Estimates, from a fitted model

compound | ML-estimated bulk modulus B [GPa]
palladium molybdenum oxide (Pd2Mo3O) (#213) | 290
tungsten vanadium boride (W0.85V0.15B) | 350
Ba0.92Ni4Sb8.4Sn3.6 | 78
TiZn | 110
erbium lanthanum sulfide (Er2La2S7) | 78
calcium osmium oxide (CaOsO3) | 190
Ag-Sn compound Ag0.4Sn0.6 | 61
KNaGe2O5 (#4) | 47